At the ML-r2SCAN+rVV10 with HSE06 band edges level, a Pt₂Si(101) (I4/mmm) contact to InSb(100) (F4̄3m) (remark: this method failed a lab check) shows a Schottky barrier height for electrons of -0.04 eV.

According to ML-HSE06 hybrid DFT, the (10-14) surface of NiTiO3 (R-3) (from the bulk band edges) has an IP of 7.88 eV.

According to ML-r2SCAN+rVV10, a-GeTeSe (atomic ratio Ge:Te:Se = 15:64:21) (remark: a learned potential made the glass) has a formation energy E_f of 0.03 eV/atom.

According to ML-HSE06 hybrid DFT, NiF₂(110) surface (Fm3̄m) (from the bulk band edges) has an IP of 9.09 eV.

At the ML-r2SCAN meta-GGA level, the V_Tl (q = 0) defect in TlYW₂O₈ (C2/c) (Tl-rich) shows a formation energy of 2.87 eV.

At the ML-r2SCAN meta-GGA level, (Yb,Ca)Ox-inserted amorphous SiO₂/HfO₂ at a cation dose of 3.6×10¹⁴ cm⁻² (50% Yb, 50% Ca) (remark: a learned potential made the glass; this method failed a lab check; the HfO2 is largely crystalline) shows a shift in threshold voltage of -0.607 V.

At the ML-r2SCAN meta-GGA level, a ZrZn₂/ZnTe(001) Schottky junction shows an interfacial energy γ of 0.50 J m-2.

At the ML-r2SCAN meta-GGA level, PbAl(111) surface (Pnma) shows a work function Φ of 3.99 eV.